Estimates for ideal, clean interfaces

compound & functional & remark & work of separation [J/m²] \\
\hline
cubic ScPt(110)/rhombohedral NaInSe$_2$(10$\bar{1}$4) interface & ML-predicted r²SCAN+rVV10 & this method failed a lab check: work of separation & 1.22 \\
hexagonal NbN(10$\bar{1}$0)/tetragonal FePt(001) interface & ML-predicted r²SCAN+rVV10 & - & 3.46 \\
tetragonal CaHI(001)/cubic RuSe$_2$(100) interface & ML-predicted r²SCAN+rVV10 & - & 0.62 \\
NiAl(110) bonded to ruthenium diboride-structured RuB$_2$(210) & ML-predicted r²SCAN+rVV10 & this method has passed no lab check, and failed one on pairs that react & 3.22 \\
tetragonal PtS(101)/cubic Sc$_4$C$_3$(110) interface & ML-predicted r²SCAN+rVV10 & - & 2.84 \\
tetragonal Pt$_2$Si(101)/hexagonal TaSi$_2$(0001) interface & ML-predicted r²SCAN+rVV10 & - & 3.49 \\
cubic Mg$_2$Ge(111)/orthorhombic GeSe(001) interface & ML-predicted r²SCAN+rVV10 & - & 0.51 \\
I4/mcm Ta2Ni(110) on Fm-3m PbS(110) & ML-predicted r²SCAN+rVV10 & this method failed a lab check: work of separation & 2.71 \\
tetragonal Nb$_3$B$_2$(100)/cubic Co$_2$FeAl(100) interface & ML-predicted r²SCAN+rVV10 & - & 4.91 \\
hexagonal PtSn(10$\bar{1}$0)/hexagonal Hf$_2$S(10$\bar{1}$0) interface & ML-predicted r²SCAN+rVV10 & - & 1.82 \\
rhombohedral ScCl$_3$(0001)/4H SiC(0001)A interface & ML-predicted r²SCAN+rVV10 & - & 0.34 \\
Cu(111) bonded to Co2Si-structured Ni$_2$Si(101) & ML-predicted r²SCAN+rVV10 & this method has passed no lab check, and failed one on pairs that react & 3.47 \\
orthorhombic Ru$_5$Si$_3$(110)/hexagonal Be(0001) interface & ML-predicted r²SCAN+rVV10 & - & 4.24 \\
Cu(001) bonded to β-YF3-structured YF$_3$(010) & ML-predicted r²SCAN+rVV10 & this method failed a lab check: a work of adhesion's change between two substrates & 0.43 \\
Mo(110) bonded to rhombohedral perovskite-structured LaAlO$_3$(11$\bar{2}$0) & ML-predicted r²SCAN+rVV10 & this method failed a lab check: a work of adhesion's change between two substrates & 1.87 \\
Cu$_3$Au(111) bonded to anti-rutile-structured Ti$_2$N(101) & ML-predicted r²SCAN+rVV10 & this method has passed no lab check, and failed one on pairs that react & 2.91 \\
LiCoO₂(0001) deposited on WS₂(0001) & ML-predicted r²SCAN+rVV10 & - & 0.57 \\
cubic Al(100)/cubic ScF$_3$(110) interface & ML-predicted r²SCAN+rVV10 & this method failed a lab check: work of separation & 0.43 \\
Pm-3m SrTiO3(110) on F-43m BeS(110) & ML-predicted r²SCAN+rVV10 & - & 1.6 \\
rhombohedral LaAlO$_3$(10$\bar{1}$4)/cubic PbSe(110) interface & ML-predicted r²SCAN+rVV10 & - & 0.69 \\
cubic Ni$_3$Si(110)/cubic MgAg(110) interface & ML-predicted r²SCAN+rVV10 & - & 3.38 \\
P-6m2 NbN(10-10) on Pm-3m YPt3(111) & ML-predicted r²SCAN+rVV10 & - & 2.33 \\
tetragonal InGaAs$_2$(100) [zincblende (110)]/cubic Rb$_2$PbCl$_6$(110) interface & ML-predicted r²SCAN+rVV10 & - & 0.77 \\
cubic CoSi(100)/trigonal Mg$_3$Nb$_6$O$_{11}$(01$\bar{1}$2) interface & ML-predicted r²SCAN+rVV10 & this method failed a lab check: work of separation & 2.01 \\
orthorhombic Ir$_2$Si(001)/hexagonal ZrB$_2$(10$\bar{1}$1) interface & ML-predicted r²SCAN+rVV10 & - & 4.01 \\
Ti(0001) bonded to HfO$_2$(101) (tetragonal zirconia type) & ML-predicted r²SCAN+rVV10 & this method failed a lab check: a work of adhesion's change between two substrates & 2.73 \\
P6/mmm TaB2(10-12) on Fm-3m YH2(111) & ML-predicted r²SCAN+rVV10 & - & 2.45 \\
P63/mmc NiAs(10-11) on F-43m BeS(110) & ML-predicted r²SCAN+rVV10 & this method failed a lab check: work of separation & 0.77 \\
orthorhombic Pd$_3$S(110)/cubic BaSe(100) interface & ML-predicted r²SCAN+rVV10 & this method failed a lab check: work of separation & 1.33 \\
cubic Cu(100)/tetragonal PrOCl(001) interface & ML-predicted r²SCAN+rVV10 & this method failed a lab check: work of separation & 0.52 \\
orthorhombic SrNbO$_3$(010)/tetragonal NbGa$_3$(001) interface & ML-predicted r²SCAN+rVV10 & - & 2 \\
tetragonal IrO$_2$(100)/hexagonal TaB$_2$(0001) interface & ML-predicted r²SCAN+rVV10 & - & 5.33 \\